Cs₂LiCa₄Nb₂N₇ (Pbcn, #60) by ML-DFT-r2SCAN => shear modulus 31.4 GPa
NaVO2F2 (P21), Si on V's site by ML-r2SCAN with HSE06 band edges (remark: further charges may be stable) => transition level above valence band (0/-1) 2.81 eV
ZrScSe (Immm), neutral Zr vacancy, Zr-rich by ML-r2SCAN+rVV10 => formation energy 1.86 eV
BaSc₇Sb₇O₂₈(SO₄) (Fmm2, #42), (110) surface by ML-DFT-r2SCAN => surface energy 1.13 J/m²
Ti6Pd6ReIn (R-3), (14-50) surface by ML-DFT-r2SCAN => work function 4.29 eV
LiAlSn (F4̄3m, #216) by ML-DFT-r2SCAN => bulk modulus 51.8 GPa
a-Ge₂₅Te₉S₆₆ (at.%) by ML-r2SCAN+rVV10 (remark: a learned potential made the glass) => formation energy -0.18 eV/atom
SrCeS3 (Pnma), neutral Sr vacancy, Sr-rich by ML-r2SCAN+rVV10 => formation energy 7.05 eV